ML-HSE06+SOC gives the cadmium sulfide/Hg₀.₃₁₂₅Mg₀.₆₈₇₅S₀.₀₆₂₅Se₀.₁₂₅Te₀.₈₁₂₅ heterojunction grown on Zn₀.₃₁₂₅Mg₀.₆₈₇₅Te(001) (remark: this method failed a lab check) a valence-band offset (first layer minus the second layer) of -0.6 eV. ML-DFT-r2SCAN gives Cl10 Lu4 O25 Sr15 Yb6 [#139] a valence-band hole effective mass of 8 m_e. ML-r²SCAN+rVV10 with HSE06 band edges gives orthorhombic potassium peroxide (010) on top of tetragonal tungsten trioxide (001) a valence-band offset (film minus the substrate) of 1.3 eV. ML-HSE06+SOC predicts that Al0.8125Ga0.1875As/In0.3125Al0.6875P on GaAs(001) (remark: this method failed a lab check) has a conduction-band offset (second layer minus the first layer) of -0.2 eV.